Surrogate-model predictions

{"formula": "monoclinic MoO2(100)/α-Li2O(111) stack", "xc": "ML-r²SCAN+rVV10", "remark": "this method failed a lab check: work of separation", "work of separation [J/m²]": 1.17}
{"formula": "TaN(11-20) [P-62m]/body-centered cubic Li(110) stack", "xc": "ML-r²SCAN+rVV10", "work of separation [J/m²]": 2.7}
{"formula": "cubic Nb3Pt(110)/cubic ZrMo2(100) stack", "xc": "ML-r²SCAN+rVV10", "work of separation [J/m²]": 4.66}
{"formula": "C49 ZrSi2(001)/tetragonal TaP(001) stack", "xc": "ML-r²SCAN+rVV10", "work of separation [J/m²]": 3.99}